Machine-learning estimates, not calculations

We ran estimated HSE06 on the Ga_P-Al_In associate in zinc blende InP and found that its Eb (positive = bound) for Al_In^0 + Ga_P^+1 ⇌ (Al_In–Ga_P)^+1 is 0.24 eV.
We ran ML-estimated HSE06 on Be on Hf's site next to Mg on Hf's site in HfO2 (space group Pca21) and found that its Eb (positive = bound) for Be_Hf^0 + Mg_Hf^0 ⇌ (Be_Hf–Mg_Hf)^0 is 1.94 eV.
We ran surrogate HSE06 on the La_Ga-Ge_Ga associate in wurtzite GaN (space group P63mc) and found that its Eb (positive = bound) for Ge_Ga^+1 + La_Ga^0 ⇌ (Ge_Ga–La_Ga)^+1 is 0.11 eV.
When the Lu_Si-Cl_N associate in sinoite (Si2N2O) is calculated with ML-predicted HSE06, the Eb (positive = bound) for EF at midgap is 2.32 eV.
When the Mo_Ga-C_O associate in beta-Ga2O3 is calculated with surrogate HSE06, the Eb (positive = bound) for C_O^+2 + Mo_Ga^+1 ⇌ (C_O–Mo_Ga)^+3 is -0.03 eV.
When the S_O-N_O associate in ordered Hf0.5Zr0.5O2 (space group Pc) (compositionally ordered alloy) is calculated with estimated HSE06, the Eb (positive = bound) for EF at midgap is 0.27 eV.
We ran surrogate HSE06 on the Co_i-Y_Al associate in alpha-Al2O3 and found that its Eb (positive = bound) for Y_Al^0 + Co_i^+2 ⇌ (Y_Al–Co_i)^+2 is 0.18 eV.
We ran estimated HSE06 on In on Ga's site next to Sc on Ga's site in zinc-blende GaAs (space group F-43m) and found that its Eb (positive = bound) for In_Ga^0 + Sc_Ga^0 ⇌ (In_Ga–Sc_Ga)^0 is -0.01 eV.
When the Sr_La-Na_La associate in rhombohedral LaAlO3 is calculated with ML-predicted HSE06, the Eb (positive = bound) for neutral pair from neutral constituents is 0.65 eV.
When the Mn_i-Hf_Y associate in cubic Y2O3 (space group Ia-3) is calculated with ML-HSE06, the Eb (positive = bound) for Hf_Y^+1 + Mn_i^+2 ⇌ (Hf_Y–Mn_i)^+3 is -0.38 eV.
When the Be_i-P_C associate in 4H-SiC is calculated with ML-estimated HSE06, the Eb (positive = bound) for P_C^+1 + Be_i^0 ⇌ (P_C–Be_i)^+1 is 0.34 eV.
We ran ML-predicted HSE06 on the Re_Zr-O_Zr associate in m-ZrO2 and found that its Eb (positive = bound) for O_Zr^-4 + Re_Zr^0 ⇌ (O_Zr–Re_Zr)^-4 is 1.01 eV.